According to ML-r²SCAN+rVV10, amorphous Si75B25 oxynitride with 37% N (remark: a learned potential made the glass) has a Young modulus of 108 GPa.

According to ML-DFT (r2SCAN), a dilute Ge dopant in magnesium (P63/mmc, #194) has a heat of solution with respect to the pure elemental solute of -0.2 eV.

According to ML-HSE06 + spin-orbit coupling, the Ga0.875In0.125N/Ga0.125Al0.875N heterojunction grown on AlN(10−10) (remark: this method failed a lab check) has a valence band offset E_v(first layer) − E_v(second layer) of 1.0 eV.

At the ML-r²SCAN+rVV10 with HSE06 band edges level, a film of Si2N2O(110) on RbTmS2(10-14) (remark: 4f levels left out) shows a valence band offset E_v(film) − E_v(substrate) of -1.0 eV.

According to ML-hybrid DFT (HSE06), Ca3Pb2O7 (Fmm2, #42) has a formation energy of -1.9 eV atom⁻¹.

According to ML-DFT (r2SCAN), ZnTeO4 (C2/c) (temperature: 300) has an average lattice thermal conductivity κ_L at 300 K without isotope scattering (Boltzmann transport equation, r2SCAN) of 6 W m-1 K-1.

At the ML-DFT (r2SCAN) level, a VSi2/GaN(000-1) Schottky junction shows an interfacial energy per unit area (γ_int) of 1.9 J/m^2.

According to ML-r²SCAN+rVV10, GaRhSe3 (Pm, #6) (at a temperature of 300 K) has a monoisotopic lattice thermal conductivity of 15 W m-1 K-1.

According to ML-DFT (r2SCAN), the (101) surface of CoPd2ZrO6 (P2/m) has a surface energy of 1.2 J/m^2.

At the ML-r²SCAN+rVV10 with HSE06 band edges level, monoclinic MoTe2(001)/ZnO(11-20) (remark: this method failed a lab check) shows an n-type barrier height of 0.8 eV.

At the ML-DFT (r2SCAN) level, the (001) surface of V5Ta3 (P4/mmm) shows a WF of 3.7 eV.

At the ML-DFT (r2SCAN) level, a V6Rh5Pd(111) slab (P2/m, #10) shows a WF of 4.3 eV.